1. CaSc3(BO3)4 (#155): ML-DFT (PBEsol) modulus of rigidity 47 GPa
2. Ru5CuAl6 (#71): ML-r2SCAN meta-GGA ΔHf -0.7 eV per atom